A fitted model's guesses for real and hypothetical materials (not first-principles results)

We ran ML-r²SCAN+rVV10, quasi-harmonic to first order on Mg6Cd2NiS9 (P-1) and found that its mean linear thermal expansion coefficient at room temperature from r2SCAN is 12.7 10⁻⁶/K. When Ca₂SiO₄ (Fd3̄m) is calculated with ML-r²SCAN, quasi-harmonic to first order, the mean linear thermal expansion coefficient at room temperature from r2SCAN is 8.7 10⁻⁶/K. When Ti3N4 (Immm) is calculated with ML-r2SCAN, the direction-averaged coefficient of linear thermal expansion (CLTE) at room temperature is 10.2 10⁻⁶/K. We ran ML-r2SCAN on YClOF₄ (P2₁/c) and found that its direction-averaged coefficient of linear thermal expansion (CLTE) at room temperature is 20.0 10⁻⁶/K. When ZnF₂ (Pnma) is calculated with ML-r2SCAN, the direction-averaged coefficient of linear thermal expansion (CLTE) at room temperature is 16.6 10⁻⁶/K. We ran ML-r2SCAN on Y5In3 (P63/mcm) and found that its direction-averaged coefficient of linear thermal expansion (CLTE) at room temperature is 11.6 10⁻⁶/K. We ran ML-r²SCAN, quasi-harmonic to first order on KTmO₂ (P6₃) and found that its mean linear thermal expansion coefficient at room temperature from r2SCAN is 11.4 10⁻⁶/K. When Co₇Ag₃ (C2/m) is calculated with ML-r²SCAN, quasi-harmonic to first order, the mean linear thermal expansion coefficient at room temperature from r2SCAN is 14.9 10⁻⁶/K. When YBO₃ (Pnma) is calculated with ML-r2SCAN, the direction-averaged coefficient of linear thermal expansion (CLTE) at room temperature is 8.8 10⁻⁶/K. When Ni₃Zn₂Ga (P3̄m1) is calculated with ML-r²SCAN, quasi-harmonic to first order, the mean linear thermal expansion coefficient at room temperature from r2SCAN is 14.9 10⁻⁶/K. We ran ML-r²SCAN, quasi-harmonic to first order on Sm3Mg4Al4 (Immm) and found that its mean linear thermal expansion coefficient at room temperature from r2SCAN is 13.5 10⁻⁶/K. When BaAl4Sb2O12 (I4/m) is calculated with ML-r2SCAN, the direction-averaged coefficient of linear thermal expansion (CLTE) at room temperature is 5.6 10⁻⁶/K. When La₂B (I4/mcm) is calculated with ML-r²SCAN, quasi-harmonic to first order, the mean linear thermal expansion coefficient at room temperature from r2SCAN is 13.0 10⁻⁶/K. When Y₂Zn₂O₅ (P3̄m1) is calculated with ML-r²SCAN, quasi-harmonic to first order, the mean linear thermal expansion coefficient at room temperature from r2SCAN is 6.6 10⁻⁶/K. When Y₁₁P₂WC₈ (P6₃/m) is calculated with ML-r²SCAN, quasi-harmonic to first order, the mean linear thermal expansion coefficient at room temperature from r2SCAN is 7.5 10⁻⁶/K. When Ba₈AgAs₅ (I4̄) is calculated with ML-r²SCAN, quasi-harmonic to first order, the mean linear thermal expansion coefficient at room temperature from r2SCAN is 16.5 10⁻⁶/K. We ran ML-r2SCAN on Ba2MgTeO6 (P-3m1) and found that its direction-averaged coefficient of linear thermal expansion (CLTE) at room temperature is 12.6 10⁻⁶/K. When BaGa₂Ge₂ (Cmcm) is calculated with ML-r²SCAN, quasi-harmonic to first order, the mean linear thermal expansion coefficient at room temperature from r2SCAN is 14.9 10⁻⁶/K. We ran ML-r²SCAN+rVV10, quasi-harmonic to first order on K₂Pb(OH)₆ (R3̄) and found that its mean linear thermal expansion coefficient at room temperature from r2SCAN is 27.4 10⁻⁶/K. When GaPSeS₃ (P3̄m1) is calculated with ML-r2SCAN, the direction-averaged coefficient of linear thermal expansion (CLTE) at room temperature is 17.4 10⁻⁶/K. We ran ML-r²SCAN, quasi-harmonic to first order on CsDyO₂ (P6₃/mmc) and found that its mean linear thermal expansion coefficient at room temperature from r2SCAN is 12.0 10⁻⁶/K. We ran ML-r²SCAN, quasi-harmonic to first order on Y₂Zr₃B₆ (Cmmm) and found that its mean linear thermal expansion coefficient at room temperature from r2SCAN is 6.7 10⁻⁶/K. When Lu₅W₂N₅ (I4/mmm) is calculated with ML-r2SCAN, the direction-averaged coefficient of linear thermal expansion (CLTE) at room temperature is 6.5 10⁻⁶/K. We ran ML-r²SCAN, quasi-harmonic to first order on Sr₃Ti₄Nb₄Al₇Ga₃ (P3̄m1) and found that its mean linear thermal expansion coefficient at room temperature from r2SCAN is 9.7 10⁻⁶/K.